According to ML-r2SCAN+rVV10, the interface between La (001) and fluorite-structured PbF$_2$ (111) (remark: this method failed a lab check) has a contact angle (CA) of 51 degrees. According to ML-r2SCAN+rVV10, the interface between Pt (111) and calcium hexaboride-structured LaB$_6$ (111) (remark: this method failed a lab check) has a contact angle (CA) of 60 degrees. According to ML-r2SCAN+rVV10, Sr(111) on Zr-ended CaZrO3(010) (orthorhombic perovskite structure) (remark: this method failed a lab check) has a contact angle (CA) of 0 degrees. According to ML-r2SCAN+rVV10, Mo(110) on NbB(111) (CrB structure) (remark: this method failed a lab check) has a contact angle (CA) of 63 degrees. At the ML-r2SCAN+rVV10 level, La(001) on VC(110) (rock salt structure) (remark: this method failed a lab check) shows a contact angle (CA) of 0 degrees. According to ML-r2SCAN+rVV10, the interface between Au (111) and rock salt-structured LiF (001) (remark: this method failed a lab check) has a contact angle (CA) of 132 degrees. At the ML-r2SCAN+rVV10 level, Na(110) on Ti5Si3(10−10) (Mn5Si3 structure) (remark: this method failed a lab check) shows a contact angle (CA) of 0 degrees. At the ML-r2SCAN+rVV10 level, the interface between Sc (0001) and rock salt-structured BaO (001) (remark: this method failed a lab check) shows a contact angle (CA) of 99 degrees. At the ML-r2SCAN+rVV10 level, the interface between Pd (001) and TiAl-terminated antiperovskite-structured Ti$_3$AlC (001) (remark: this method failed a lab check) shows a contact angle (CA) of 0 degrees. At the ML-r2SCAN+rVV10 level, the interface between Zn (0001) and In$_2$O$_3$ (0001) (corundum type) (remark: this method failed a lab check) shows a contact angle (CA) of 15 degrees. At the ML-r2SCAN+rVV10 level, the interface between In (101) and andalusite-structured Al$_2$SiO$_5$ (101) (remark: this method failed a lab check) shows a contact angle (CA) of 97 degrees. At the ML-r2SCAN+rVV10 level, the interface between RuAl (110) and caesium chloride-structured RuSi (110) (remark: this method failed a lab check) shows a contact angle (CA) of 55 degrees. According to ML-r2SCAN+rVV10, the interface between Pt (111) and C (111) (diamond type) (remark: this method failed a lab check) has a contact angle (CA) of 91 degrees. According to ML-r2SCAN+rVV10, the interface between NiAl (110) and FeSi-structured RhSi (001) (remark: this method failed a lab check) has a contact angle (CA) of 65 degrees. At the ML-r2SCAN+rVV10 level, AgMg(110) on Y2SiO5(001) (X2 oxyorthosilicate structure) (remark: this method failed a lab check) shows a contact angle (CA) of 88 degrees. At the ML-r2SCAN+rVV10 level, the interface between Sn (100) and C (001) (diamond type) (remark: this method failed a lab check) shows a contact angle (CA) of 0 degrees. According to ML-r2SCAN+rVV10, Pt3Sn(111) on C-ended WC(0001) (tungsten carbide structure) (remark: this method failed a lab check) has a contact angle (CA) of 4 degrees. At the ML-r2SCAN+rVV10 level, Cu(001) on Si2N2O(110) (sinoite structure) (remark: this method failed a lab check) shows a contact angle (CA) of 99 degrees. According to ML-r2SCAN+rVV10, the interface between V (110) and rutile-structured OsO$_2$ (110) (remark: this method failed a lab check) has a contact angle (CA) of 39 degrees. According to ML-r2SCAN+rVV10, Ta(110) on SrO-ended SrTiO3(001) (cubic perovskite structure) (remark: this method failed a lab check) has a contact angle (CA) of 121 degrees. According to ML-r2SCAN+rVV10, the interface between Ru (0001) and anti-rutile-structured Ti$_2$N (110) (remark: this method failed a lab check) has a contact angle (CA) of 73 degrees. According to ML-r2SCAN+rVV10, the interface between Ta (110) and In$_2$O$_3$ (11−20) (corundum type) (remark: this method failed a lab check) has a contact angle (CA) of 67 degrees. At the ML-r2SCAN+rVV10 level, the interface between W (110) and C40-structured TaSi$_2$ (0001) (remark: this method failed a lab check) shows a contact angle (CA) of 67 degrees. At the ML-r2SCAN+rVV10 level, the interface between Au (111) and ruthenium diboride-structured OsB$_2$ (210) (remark: this method failed a lab check) shows a contact angle (CA) of 7 degrees. At the ML-r2SCAN+rVV10 level, Ca(001) on Ni2Si(100) (Co2Si structure) (remark: this method failed a lab check) shows a contact angle (CA) of 0 degrees. According to ML-r2SCAN+rVV10, the interface between Sn (100) and CrB-structured TaB (101) (remark: this method failed a lab check) has a contact angle (CA) of 0 degrees. At the ML-r2SCAN+rVV10 level, the interface between CoAl (110) and rhombohedral trifluoride-structured AlF$_3$ (10−10) (remark: this method failed a lab check) shows a contact angle (CA) of 153 degrees. At the ML-r2SCAN+rVV10 level, the interface between Bi (0001) and rock salt-structured NbC (110) (remark: this method failed a lab check) shows a contact angle (CA) of 0 degrees. At the ML-r2SCAN+rVV10 level, the interface between Pt (111) and Ta-terminated CuAl2-structured Ta$_2$B (001) (remark: this method failed a lab check) shows a contact angle (CA) of 0 degrees. At the ML-r2SCAN+rVV10 level, the interface between Li (110) and X1 oxyorthosilicate-structured La$_2$SiO$_5$ (−101) (remark: this method failed a lab check) shows a contact angle (CA) of 13 degrees. At the ML-r2SCAN+rVV10 level, the interface between Rh (001) and Ti-terminated Mn5Si3-structured Ti$_5$Si$_3$ (10−11) (remark: this method failed a lab check) shows a contact angle (CA) of 31 degrees. According to ML-r2SCAN+rVV10, the interface between Al$_3$Sc (111) and HfO$_2$ (001) (baddeleyite type) (remark: this method failed a lab check) has a contact angle (CA) of 93 degrees.